| Formula | Space group | Functional | Result |
|---|---|---|---|
| Tl2CuBeGa2Se6 | P-4m2, no. 115 | ML-r2SCAN+rVV10 | cohesive energy 3.50 eV/atom |
| Th3Zr3TiNi7Mo12 | F-43m, no. 216 | ML-r2SCAN | rms Fermi velocity 2.44 ×10⁵ m/s |
| Sc2ZrNi4Co4 | Immm, no. 71 | ML-r2SCAN | least unscreened plasma energy over polarisations 2.64 eV |
| HgC4N3H5Cl2 | P2_1/m, no. 11 | ML-r2SCAN+rVV10 shifted to the HSE06 gap | onset of direct absorption at 1 per μm 4.10 eV |